ML estimates for real and hypothetical materials (not simulated directly):

We ran ML-r2SCAN+rVV10 on C16H28N10O10Zn in #2 and found that its mh* is 12 mₑ.
When amorphous Sc34Si32Ta24Al10 oxynitride with 37% N is calculated with an ML model of a learned potential, the ρ_mass is 4.8 g/cc.